Output of a DFT surrogate (not first-principles results).

ML-r2SCAN run on TaVRu2 (space group P4/mmm) finished: modulus of elasticity in shear = 98 GPa
ML-r2SCAN run on Y2Si3IrRh3S (space group P4/m) finished: modulus of elasticity in shear = 75 GPa